# Values estimated by a neural network (not calculations)

ML SnS2 contacted by TaN(100) by ML-r2SCAN+rVV10 => work of separation without relaxation 4.62 J m⁻²
La3Ge6N11 in P4bm, (100) surface, from the bulk band edges by ML-r2SCAN => IP 4.93 eV
P63/mmc GaS(0001) on F-43m YPtSb(110) by ML-r2SCAN+rVV10 (remark: this method failed a lab check) => work of separation W_sep 0.49 J m⁻²
Mn2SnGe in P-6m2, No. 187 by ML-r2SCAN => modulus of rigidity (G) 40.5 GPa
glassy Al34Ge28Se28S10 by ML-HSE06 (remark: a learned potential made the glass) => estimated electronic band gap ignoring tail states 2.28 eV
BaGeO3(221) surface in Pm-3m, No. 221 by ML-r2SCAN => electron work function 4.78 eV
amorphous S65Ni35 oxynitride with 10% N by ML-r2SCAN (remark: a learned potential made the glass) => per-atom formation energy -1.98 eV atom⁻¹
Sr4SeS3 in Pmmm, No. 47 by ML-r2SCAN and r2SCAN+rVV10 => total (electronic + ionic) dielectric constant 10.4
Fm-3m Co2FeAl(111) on P63/mmc Ru2B3(10-12) by ML-r2SCAN+rVV10 (remark: this method failed a lab check) => work of separation W_sep 4.90 J m⁻²
Li2CuBN2 in P42/mnm, No. 136 by ML-HSE06 => estimated band gap 2.86 eV
Ba3Ag4Sn4(121) surface in Immm, No. 71 by ML-r2SCAN => electron work function 3.36 eV
ScHfGa2(010) surface in Amm2, No. 38 by ML-r2SCAN => γ_surf 1.52 J m⁻²
PdMo3F12(1-11) surface in P-1, No. 2 by ML-r2SCAN => γ_surf 0.58 J m⁻²
Cr3Si/diamond(111) metal-semiconductor junction by ML-r2SCAN with HSE06 band edges (remark: this method failed a lab check) => Schottky barrier to the conduction band 4.02 eV
MgGeSb2 in I-42d, No. 122, H_i, Δμ at the growth limit of lowest defect ΔH_f by ML-r2SCAN+rVV10 with HSE06 band edges (remark: further charges may be stable) => formation energy ΔE_f with the Fermi level at the center of the bandgap 1.62 eV
ScMoB4 in Pmma, No. 51 by ML-r2SCAN => modulus of rigidity (G) 219 GPa